# Neural-network predictions for known or invented materials (not simulated directly)

At the ML-r²SCAN+U level, PbMoSbO₄ (space group No. 19) shows an energy span of the magnon dispersion of 32 meV.